According to ML-HSE06 hybrid DFT, the (001) surface of Cu₂ZnSiTe₂S₂ (space group C2, no. 5) (from the bulk band edges) has a valence band maximum below the vacuum level of 5.43 eV. According to ML-r2SCAN meta-GGA, the (100) surface of ZrBe₃H₃₁CN₁₀F₁₇ (space group Pnma, no. 62) (from the bulk band edges) has a valence band maximum below the vacuum level of 7.28 eV. At the ML-HSE06 hybrid DFT level, the (0001) surface of ScCSbO₆ (space group P3̄1c, no. 163) (from the bulk band edges) shows a valence band maximum below the vacuum level of 9.90 eV. According to ML-HSE06 hybrid DFT, the (0001) surface of Sr2NiPd2O8 (space group R3m) (from the bulk band edges) has a valence band maximum below the vacuum level of 5.01 eV. At the ML-r2SCAN meta-GGA level, the (301) surface of BaZn₃O₄ (space group C222₁, no. 20) (from the bulk band edges) shows a valence band maximum below the vacuum level of 4.98 eV. According to ML-r2SCAN meta-GGA, the (010) surface of Sr₂NbN₃ (space group C2/c, no. 15) (from the bulk band edges) has a valence band maximum below the vacuum level of 2.52 eV. At the ML-r2SCAN+rVV10 level, the (111) surface of ZrSnF₆ (space group Cmme, no. 67) (from the bulk band edges) shows a valence band maximum below the vacuum level of 7.50 eV. According to ML-r2SCAN meta-GGA, the (021) surface of Rb₃NaB₄O₈ (space group C2, no. 5) (from the bulk band edges) has a valence band maximum below the vacuum level of 4.95 eV. At the ML-HSE06 hybrid DFT level, the (110) surface of Al₄SnO₈ (space group P422, no. 89) (from the bulk band edges) shows a valence band maximum below the vacuum level of 8.10 eV. According to ML-r2SCAN+rVV10, the (111̄) surface of MnSnF₃ (space group P2₁/c, no. 14) (from the bulk band edges) has a valence band maximum below the vacuum level of 5.07 eV. At the ML-HSE06 hybrid DFT level, the (0001) surface of Ba₂CoC₆O₁₂ (space group R3̄, no. 148) (from the bulk band edges) shows a valence band maximum below the vacuum level of 5.90 eV. At the ML-r2SCAN meta-GGA level, the (100) surface of LiTaTeO₆ (space group P4₂nm, no. 102) (from the bulk band edges) shows a valence band maximum below the vacuum level of 8.79 eV. At the ML-HSE06 hybrid DFT level, the (0001) surface of SrTi4(PO4)6 (space group R-3) (from the bulk band edges) shows a valence band maximum below the vacuum level of 9.20 eV. According to ML-r2SCAN+rVV10, the (100) surface of LiCuIn₂Te₄ (space group I4̄, no. 82) (from the bulk band edges) has a valence band maximum below the vacuum level of 5.14 eV. According to ML-HSE06 hybrid DFT, the (132) surface of Sr₂GaAsSe₅ (space group Cmc2₁, no. 36) (from the bulk band edges) has a valence band maximum below the vacuum level of 5.29 eV. At the ML-r2SCAN+rVV10 level, the (150) surface of Sr₂MgHfSe₅ (space group Cmc2₁, no. 36) (from the bulk band edges) shows a valence band maximum below the vacuum level of 5.69 eV. According to ML-HSE06 hybrid DFT, the (001) surface of rubidium hexafluorogermanate (space group Immm, no. 71) (from the bulk band edges) has a valence band maximum below the vacuum level of 9.06 eV. At the ML-HSE06 hybrid DFT level, the (111̄) surface of Ag₃RhHfO₅ (space group P1̄, no. 2) (from the bulk band edges) shows a valence band maximum below the vacuum level of 5.78 eV. According to ML-r2SCAN meta-GGA, the (111) surface of indium oxide (space group Ia3̄, no. 206) (from the bulk band edges) has a valence band maximum below the vacuum level of 6.91 eV. At the ML-r2SCAN+rVV10 level, the (001) surface of Ca(OH)I (space group Pnma, no. 62) (from the bulk band edges) shows a valence band maximum below the vacuum level of 6.55 eV. At the ML-HSE06 hybrid DFT level, the (010) surface of Sr2GeO4 (space group Fddd) (from the bulk band edges) shows a valence band maximum below the vacuum level of 7.16 eV. According to ML-HSE06 hybrid DFT, the (010) surface of zinc metagermanate (space group C2/c, no. 15) (from the bulk band edges) has a valence band maximum below the vacuum level of 8.14 eV. According to ML-r2SCAN meta-GGA, the (100) surface of Mg₃Sn₂O₇ (space group Cmcm, no. 63) (from the bulk band edges) has a valence band maximum below the vacuum level of 6.72 eV. According to ML-r2SCAN meta-GGA, the (112) surface of potassium hexafluorotantalate (space group P4₂/mcm, no. 132) (from the bulk band edges) has a valence band maximum below the vacuum level of 10.26 eV.